# Approximate values from a learned model for real and hypothetical materials (not first-principles results)

compound & space group & system & theory & remark & result \\
\hline
TiCdSb2 & P63mc, #186 & (10-10)-oriented surface & ML-GGA-PBEsol & - & surface energy 0.61 J/m² \\
GeAlTe homobilayer & - & - & ML-r²SCAN+rVV10 & this method failed a lab check & work of separation 0.242 J/m² \\
BaEuSn & P63/m, #176 & Ba vacancy (V(Ba)) & ML-DD-RSH-CAM & further charges may be stable & transition level above valence band (0/-1) 0.14 eV \\
1L-ZrS2 contacted by NiSi2(110) & - & - & ML-r²SCAN+rVV10 & - & unrelaxed work of separation 0.39 J/m² \\
glassy Zr29.4Si6.5B2.3O34.6N27.2 & - & - & ML-r²SCAN & a learned potential made the glass & static dielectric constant 23.6 \\
Sr12Mg2Zn10Ga3Pd18 & R-3, #148 & - & ML-r²SCAN & - & shear modulus 23.1 GPa \\
Xe(100)/NdPdBi(110) stack & - & - & ML-r²SCAN+rVV10 with HSE06 band edges & 4f levels left out & valence offset (film less substrate) -5.40 eV \\
Tb2Au2Sn & P-6m2 & (10-10) surface & ML-r²SCAN & - & work function 4.14 eV \\
BaCa2P & I-4m2, #119 & - & ML-r²SCAN+rVV10 & - & shear modulus 12.5 GPa \\
ZnGa2SiP4 & I-42m, #121 & temperature: 300 & ML-r²SCAN+rVV10 & - & mean lattice thermal conductivity with one isotope of each element at 300 K by the Boltzmann equation in r2SCAN 45 W/(m K) \\
Ti3Pt electrode on ZrO2 & - & - & ML-r²SCAN & a learned potential made the glass; this method failed a lab check & effective work function 3.78 eV \\
Al0.8Ta0.2O1.7/4H-SiC & - & - & ML-r²SCAN with hybrid band edges & a learned potential made the glass; this method failed a lab check & electron barrier 0.92 eV \\
Ni(001)/SrMoO3(110) (cubic perovskite type) stack & - & - & ML-r²SCAN+rVV10 & this method failed a lab check & work of separation 2.33 J/m² \\
Pbca PdSe2(001) on P4mm BaTiO3(210) & - & - & ML-r²SCAN+rVV10 with HSE06 band edges & - & valence offset (film less substrate) 1.49 eV \\
glassy B:H (13 at.% H, density 2.665 g/cm³) & - & - & ML-r²SCAN+rVV10 & a learned potential made the glass & Young's modulus 473 GPa \\
glassy (Zr0.64Ti0.36)O2 & - & - & ML-r²SCAN with HSE06's shift & a learned potential made the glass; this method failed a lab check & predicted Tauc gap 4.31 eV \\
Hg in Mo at 500 K & - & - & ML-r²SCAN & - & free energy of segregation to grain boundaries -1.31 eV \\
Cd solute in Ti at 550 K & - & - & ML-r²SCAN & - & free energy of segregation to grain boundaries -0.26 eV \\
ZrWC2 & Pnma, #62 & (100)-oriented surface & ML-r²SCAN & - & work function 4.11 eV \\
La4Te2C5 & Pmm2 & - & ML-r²SCAN & - & plasma frequency 1.91 eV \\
V12Co2Pd11N4 & Immm & - & ML-r²SCAN & - & shear modulus 92 GPa \\
Hf12PbGe5C6 & P-62m, #189 & - & ML-r²SCAN & - & formation energy -0.83 eV per atom \\
NiPdF4 & Pmn21, #31 & - & ML-r²SCAN+U & - & hole mass 4.5 m_e \\
Li3W12MoAs24 & C2/c, #15 & - & ML-r²SCAN & - & shear modulus 68 GPa \\
SrSiP2 & P41212, #92 & interstitial Si diffusion, ion charge: 3, path: the easiest & ML-r²SCAN on a learned potential's paths & - & migration barrier 0.61 eV \\
C12H12HgCl2Se2 & P-1 & - & ML-r²SCAN+rVV10 & - & electron effective mass 2.47 electron masses \\
Li3LaAs2 & Pmn21 & - & ML-r²SCAN+rVV10 & - & mean lattice thermal conductivity with one isotope of each element at 300 K by the Boltzmann equation in r2SCAN 2.79 W/(m K) \\
Al0.6Ga0.4O1.5/4H-SiC & - & - & ML-r²SCAN with hybrid band edges & a learned potential made the glass; this method failed a lab check & electron barrier -0.03 eV \\
SrCaSn2P4 & I-4 & - & ML-HSE06 & - & electronic permittivity 8.4 \\
C13H9BrN4 & Cc, #9 & - & ML-r²SCAN+rVV10 & - & predicted band gap 2.72 eV \\
β-Al0.25Ga1.75O3/β-Al0.5In0.5GaO3 on β-AlIn0.25Ga0.75O3(010) & - & - & an ML model of a dielectric-dependent hybrid+SOC & this method failed a lab check & electron barrier from the first layer into the second -0.38 eV \\
Hf3RuPd2 & P4/mmm & (100) surface & ML-r²SCAN & - & surface energy 2.07 J/m² \\